Machine-learning estimates, not calculations

| Compound | Theory | Remark | Work of separation [J/m²] |
|---|---|---|---|
| Bi2Se3(0001) on BiOF(001) | ML-estimated r²SCAN+rVV10 | - | 0.3 |
| Rb2Te(111) on AlN(0001)A | ML-estimated r²SCAN+rVV10 | - | 0.81 |
| Fm-3m PbSe(110) on Pnma MgB4(101) | ML-estimated r²SCAN+rVV10 | - | 1.39 |
| PdCoO2(01-12) on NaO(10-10) | ML-estimated r²SCAN+rVV10 | this method failed a lab check: work of separation | 1.61 |
| hexagonal La(0001) on Si(100) | ML-estimated r²SCAN+rVV10 | this method failed a lab check: work of separation | 2.99 |
| K(110)/BaO(110) | ML-estimated r²SCAN+rVV10 | this method failed a lab check: a work of adhesion's change between two substrates | 0.58 |
| FePt(001) on BeTe(111)A | ML-estimated r²SCAN+rVV10 | this method failed a lab check: work of separation | 2.2 |
| Au(111)/Ti-terminated Ti2GaC(0001) | ML-estimated r²SCAN+rVV10 | this method has passed no lab check, and failed one on pairs that react | 4.23 |
| CaI2(0001) on RbLuS2(0001) | ML-estimated r²SCAN+rVV10 | - | 0.15 |
| Fm-3m Co2FeAl(100) on I4/mmm Ba2SnO4(001) | ML-estimated r²SCAN+rVV10 | this method failed a lab check: work of separation | 0.81 |
| SrWO4(101) on La2O2Te(101) | ML-estimated r²SCAN+rVV10 | - | 0.79 |
| Hf3Al3C5(0001) on BaCu2O2(001) | ML-estimated r²SCAN+rVV10 | this method failed a lab check: work of separation | 2.34 |
| TbMg(100) on K3AuO(110) | ML-estimated r²SCAN+rVV10 | this method failed a lab check: work of separation | 1.13 |
| I4/m Hf5Te4(110) on Pnma PbCl2(001) | ML-estimated r²SCAN+rVV10 | this method failed a lab check: work of separation | 0.59 |
| P63/mmc Ru(10-10) on P63/mcm Hf5Ge3(10-11) | ML-estimated r²SCAN+rVV10 | - | 5.01 |
| C2/m Nb6C5(110) on P-3m1 La2O2S(0001) | ML-estimated r²SCAN+rVV10 | this method failed a lab check: work of separation | 1.82 |